Calculated results with some random noise added

With approximate HSE06, we obtain for aluminum-vacancy-assisted migration of aluminum-site iron in corundum Al2O3 (q=-3, unpaired electrons: 5) (remark: 1 of the search's elastic bands or relaxations gave no result, which could hide a lower path) an Em (3D) of 2.44 eV.